Surrogate-model predictions for materials that may not exist (not calculations)

tetragonal Sr3Al4Ga2F24 (I-42m, No. 121) was studied in ML-HSE06 hybrid DFT, where its estimated least direct gap equals 8.91 eV.
Within ML-r²SCAN + SOC, triclinic C3H10MgNO9P3 (P-1, No. 2) is found to have a valence spin splitting of 0.00 meV.
CaMg3Sn2 (C2/m) was studied in ML-r2SCAN meta-GGA, where its interband ε2 (2 eV) equals 29.2.
Within ML-r2SCAN meta-GGA, orthorhombic YTaNi2Sn2 (Pmn21, No. 31) is found to have a hole density of states mass of 1.89 m_e.
Ta3VAu (P-1) was studied in ML-r2SCAN meta-GGA, where its permittivity at 633 nm (ε1) equals -3.6.
Within ML-r²SCAN+rVV10, ScS (100) on Sr2PdO3 (001) is found to have an interface dipole of 0.50 eV.
Within ML-r²SCAN+rVV10, tetragonal ZrO2 (001) on La2Si2O7 (011) is found to have an interface dipole of 2.25 eV.
Au3Ir2Fe2 (C2/m) was studied in ML-r2SCAN meta-GGA, where its Poisson ratio equals 0.384.
Within ML-r2SCAN meta-GGA, monoclinic ZrTiCrMn2Ni (Cm, No. 8) is found to have a resistivity times mean free path along worst axis of 31.0 ×10⁻¹⁶ Ω m².
monoclinic Ti2Si2O7 (C2/m, No. 12) was studied in ML-HSE06 hybrid DFT, where its reflectance below the gap equals 0.088.
Mg6CuAg5 (Cmmm) was studied in ML-r2SCAN meta-GGA, where its absorption of a small sphere in water (400 to 700 nm) equals 11.6 μm²/μm³.
Within ML-r2SCAN meta-GGA, rhombohedral CB2 (R-3m, No. 166) (300 K) is found to have a median lifetime (heat carriers) of 24.2 ps.